The following values are all machine-learning estimates of the named functional's results, rather than calculations or measurements. Some random noise has been added.

The value we adopt for the ML-predicted HSE06 binding energy (positive if they attract) (between neutral defects) of the $\mathrm{Vac_{B}}$-$\mathrm{Sc_{B}}$ associate in boron nitride (BN) (F$\bar{4}$3m) is 1.5 eV.
With exchange and correlation described by ML-predicted HSE06, the binding energy (positive if they attract) (between neutral defects) for a v_Al-Cl_O pair in rhombohedral perovskite LaAlO3 is 6.0 eV.
For the E_bind for neutral defects (positive = bound) of the (Vac_{O}–Zn_{i}) defect complex in C-type Y2O3, ML-predicted HSE06 yields about 2.83 eV.
We consider the platinum-hydrogen pair (Pt_Mo–H_i) in 2H-molybdenum(IV) sulfide, for which the ML-predicted HSE06 complex binding energy (neutral pair from neutral constituents, isolated defects minus complex) is about 1.70 eV.
